Estimated by a model fitted to DFT

surrogate r²SCAN+rVV10 gives Ni2Si(101) [Pnma] on top of C(0001) [P6_3/mmc] a work of separation of 0.52 J/m².
surrogate r²SCAN+rVV10 gives In(110) [I4/mmm] on top of ThRh3(110) [Pm-3m] a work of separation of 3.63 J/m².
surrogate r²SCAN+rVV10 gives SrIn2O4(100) [Pnma] on top of YOF(0001) [R-3m] a work of separation of 0.69 J/m².
surrogate r²SCAN+rVV10 gives SiO2(111) (α-cristobalite structure) with a Cd(0001) overlayer (remark: this method failed a lab check: a work of adhesion's change between two substrates) a work of separation of 0.38 J/m².
surrogate r²SCAN+rVV10 gives HgIn(01-12) [R-3m] on top of Nb3Se4(10-10) [P6_3/m] a work of separation of 1.21 J/m².
surrogate r²SCAN+rVV10 predicts that Li2PdO2(011) [Immm] on top of SrCaGe(100) [Pnma] has a work of separation of 1.09 J/m².
surrogate r²SCAN+rVV10 gives I-42m NiSi3P4(102) on P2/c MgWO4(110) a work of separation of 0.84 J/m².
surrogate r²SCAN+rVV10 predicts that Pm-3m NdZn(110) on Fm-3m KI(100) (remark: this method failed a lab check: work of separation) has a work of separation of 0.4 J/m².
surrogate r²SCAN+rVV10 predicts that V3B2(100) [P4/mbm] on top of CaPtO3(010) [Cmcm] (remark: this method failed a lab check: work of separation) has a work of separation of 5.95 J/m².
surrogate r²SCAN+rVV10 predicts that TiAl3(101) [I4/mmm] on top of TaRuSb(110) [F-43m] (remark: this method failed a lab check: work of separation) has a work of separation of 3.02 J/m².
surrogate r²SCAN+rVV10 predicts that Cu3Sn(001) [Pmmn] on top of MgO(100) [Fm-3m] (remark: this method failed a lab check: work of separation) has a work of separation of 0.51 J/m².
surrogate r²SCAN+rVV10 gives ScB2(11-20) [P6/mmm] on top of Nb2O5(100) [C2/c] (remark: this method failed a lab check: work of separation) a work of separation of 2.39 J/m².
surrogate r²SCAN+rVV10 gives Ru(10-10) [P6_3/mmc] on top of RbLuSe2(10-14) [R-3m] (remark: this method failed a lab check: work of separation) a work of separation of 1.81 J/m².
surrogate r²SCAN+rVV10 predicts that RuAl(110) on Ta-ended TaN(0001) (ε-TaN structure) (remark: this method has passed no lab check, and failed one on pairs that react) has a work of separation of 5.43 J/m².
surrogate r²SCAN+rVV10 gives NbN(100) [Fm-3m] on top of ZnTe(100) [F-43m] (remark: this method failed a lab check: work of separation) a work of separation of 0.99 J/m².
surrogate r²SCAN+rVV10 predicts that LuRh2(100) [Fd-3m] on top of FePt(100) [P4/mmm] has a work of separation of 3.88 J/m².